{"formula": "Zn₀.₃₁₂₅Cd₀.₆₈₇₅Se/Hg₀.₁₈₇₅Cd₀.₁₂₅Mg₀.₆₈₇₅Se on Zn₀.₃₇₅Cd₀.₆₂₅Se(001)", "xc": "ML-HSE06 + spin-orbit coupling", "remark": "this method failed a lab check", "hole barrier from the first layer into the second [eV]": 0.36}
{"formula": "AlSb/In₀.₅₆₂₅Al₀.₁₈₇₅Ga₀.₂₅As₀.₈₁₂₅P₀.₁₈₇₅ on GaAs(001)", "xc": "ML-HSE06 + spin-orbit coupling", "remark": "this method failed a lab check", "hole barrier from the first layer into the second [eV]": 0.74}
{"formula": "Al0.6875Ga0.3125Sb/Al0.875Ga0.125Sb on Hg0.4375Zn0.5625Te(001)", "xc": "ML-HSE06 + spin-orbit coupling", "remark": "this method failed a lab check", "hole barrier from the first layer into the second [eV]": 0.09}
{"formula": "In₀.₅Ga₀.₅P/In₀.₀₆₂₅Al₀.₉₃₇₅As on GaP(001)", "xc": "ML-HSE06 + spin-orbit coupling", "remark": "this method failed a lab check", "hole barrier from the first layer into the second [eV]": -0.01}
{"formula": "GaAs₀.₅₆₂₅P₀.₄₃₇₅/Zn₀.₅Mg₀.₅Se on Zn₀.₈₇₅Cd₀.₁₂₅Se(001)", "xc": "ML-HSE06 + spin-orbit coupling", "remark": "this method failed a lab check", "hole barrier from the first layer into the second [eV]": 1.24}
{"formula": "Al0.8125Ga0.1875As/Al0.5625Ga0.4375As on GaAs(001)", "xc": "ML-HSE06 + spin-orbit coupling", "remark": "this method failed a lab check", "hole barrier from the first layer into the second [eV]": -0.15}
{"formula": "In₀.₁₂₅Ga₀.₈₇₅As₀.₆₈₇₅P₀.₃₁₂₅/In₀.₁₈₇₅Al₀.₈₁₂₅P on ZnS₀.₅Te₀.₅(110)", "xc": "ML-HSE06 + spin-orbit coupling", "remark": "this method failed a lab check", "hole barrier from the first layer into the second [eV]": 0.71}
{"formula": "In₀.₁₂₅Al₀.₁₂₅Ga₀.₇₅As/Al₀.₀₆₂₅Ga₀.₉₃₇₅As₀.₀₆₂₅Sb₀.₉₃₇₅ on InP(001)", "xc": "ML-HSE06 + spin-orbit coupling", "remark": "this method failed a lab check", "hole barrier from the first layer into the second [eV]": -0.71}